interface between IrAl and HfO2 by ML-r²SCAN (remark: a learned potential made the glass; this method failed a lab check) => effective workfunction Φ_eff 3.98 eV
glassy Si0.68La0.18Sr0.14OxNy (N/(N+O) = 0.08) by ML-HSE06 (remark: a learned potential made the glass) => predicted E_gap (incl. tail states) 4.96 eV